compound & symmetry & theory & result \\
\hline
intermetallic Y2InSn6 & P6/mmm & ML-r2SCAN & transverse sound speed 1.62 km/s \\
CuHVO4 & R-3 & ML-r2SCAN & distance to the next valence band of its spin 0.005 eV \\
intermetallic CaBa2Bi3 & P-3m1 & ML-r2SCAN+rVV10 & permittivity at 633 nm (ε1) 2.3 \\
CdSe/In0.4375Ga0.5625As0.0625Sb0.9375 heterojunction, strained to InP (110) & - & ML-HSE06+SOC & predicted second layer's gap 0.282 eV \\
intermetallic Hf5NiBi3 & P63/mcm & ML-r2SCAN & permittivity at 633 nm (ε2) 20.8 \\
Sc6TeO12 & R-3 & ML-r2SCAN & elastic constant (C44) 90.8 GPa \\
Sr3La3Nb3In3O19 & P-1 & ML-r2SCAN shifted to the HSE06 gap & efficiency of an ideal solar cell 0.5 μm thick by direct absorption 16.3 % \\
Mn10H8Bi6O7 & P-1 & ML-r2SCAN+rVV10 shifted to the HSE06 gap & refractive index at long wavelengths 3.22 \\
Ti3Sb2(AsO4)6 & R3 & ML-HSE06 & predicted least direct gap with spin-orbit coupling 4.18 eV \\
intermetallic Mg2Sc3CuAg13 & Cmmm & ML-r2SCAN & lowest plasma frequency 3.98 eV \\
Immm LiC(011) on Fddd SrN6(011) & - & ML-r2SCAN+rVV10 & interface dipole -0.48 eV \\
Ti5RuSb2 (titanium ruthenium antimonide) & I4/mcm & ML-r2SCAN & mean sound speed 3.07 km/s \\